Predictions of a model fitted to DFT for materials that may not exist (not calculations):

Compound & Space group & Functional & Predicted V(dE_g/dV) [eV] \\
\hline
MnZrO$_3$ & R$\bar{3}$ & ML-r²SCAN+U & 4.89 \\
BaCaGeO$_4$ & Pnma & ML-r2SCAN & -4.39 \\